Estimates for ideal, clean interfaces

ML-r2SCAN+rVV10 run on F-43m TbNiSb(110) on a R-3c LaAlO3(11-20) substrate finished: W_sep = 1.46 J/m²
ML-r2SCAN+rVV10 run on Fd-3m ScNi2(110) on a Fm-3m CoSi2(110) substrate finished: W_sep = 4.09 J/m²